Neural-network predictions for real and hypothetical materials (not calculations).

* Bi(0001)–ReO$_{3}$(110) interface: ML-r2SCAN+rVV10 (remark: this method failed a lab check) interfacial work of separation 0.44 J/m^2
* largely disordered Hf$_{3}$Pt/a-HfSiO$_{4}$: ML-r2SCAN (remark: a learned potential made the glass; this method failed a lab check) effective work function of the metal on the dielectric 3.89 eV
* LaMnNb$_{4}$(100) surface [F$\bar{4}$3m]: ML-r2SCAN work function Φ 3.26 eV
* Sr4GeP [Imm2]: ML-r2SCAN G-modulus 16.8 GPa